Output of a DFT surrogate for possibly hypothetical materials (not first-principles results):

compound; functional; energy per unit interface area [J m-2]
AuGa2 on AlGaSb2(001); ML-DFT-r2SCAN; 0.5
TaPt3–AlGaAs2(001) interface; ML-DFT-r2SCAN; 0.8
Rh3Te2 on Ga2AsSb(001); ML-DFT-r2SCAN; 0.2
Ti3AlC2–Ga2AsP(001) interface; ML-DFT-r2SCAN; -0.9
YAg on AlGaN2(000-1); ML-DFT-r2SCAN; 0.1
Nb3Pt–InGaAs2(001) interface; ML-DFT-r2SCAN; 0.6
YPd3–Si(110) interface, with H segregation; ML-DFT-r2SCAN; 0.0
Ti2N on AlAs(110); ML-DFT-r2SCAN; 1.3
YB12–Ge(001) interface; ML-DFT-r2SCAN; 1.6
OsB2 on O-terminated diamond(111); ML-DFT-r2SCAN; -3.5
Pb–CdS(0001) interface; ML-DFT-r2SCAN; 0.2
W5Si3–diamond(110) interface; ML-DFT-r2SCAN; 3.9
NbCr2 on Si(111); ML-DFT-r2SCAN; 0.3
LaIr5–Si(110) interface; ML-DFT-r2SCAN; -1.8
TaIr–GaP(001) interface; ML-DFT-r2SCAN; 1.1
La4Rh3–Ge(110) interface; ML-DFT-r2SCAN; -0.7
PdCoO2–ZnTe(001) interface; ML-DFT-r2SCAN; -1.5
NbCrN–Si(110) interface, with Ge segregation; ML-DFT-r2SCAN; 0.5
ZrNi2Ga–Ga2AsP(001) interface; ML-DFT-r2SCAN; 0.4
Sn–AlGaN2(0001) interface; ML-DFT-r2SCAN; 1.2
Sn–α-Ga2O3(11-20) interface; ML-DFT-r2SCAN; 0.8
Au5Sn on F-terminated diamond(111); ML-DFT-r2SCAN; -5.1
Y3Si5–In2AsP(110) interface; ML-DFT-r2SCAN; -0.1
TaRu–H-terminated diamond(111) interface; ML-DFT-r2SCAN; 1.0
Pt7Cu–GaN(000-1) interface; ML-DFT-r2SCAN; 0.3
HfH2–Ga2AsSb(110) interface; ML-DFT-r2SCAN; 0.9
ScGe–GaN(0001) interface; ML-DFT-r2SCAN; 0.1
Pt–F-terminated diamond(001) interface; ML-DFT-r2SCAN; -2.4
Sc5Si3–Si(110) interface, with Sb segregation; ML-DFT-r2SCAN; 0.6
MgEr–diamond(001) interface; ML-DFT-r2SCAN; 2.4
ZrRh3–SiGe(001) interface; ML-DFT-r2SCAN; -0.7
Ti3Ga–GaAs(110) interface; ML-DFT-r2SCAN; 0.3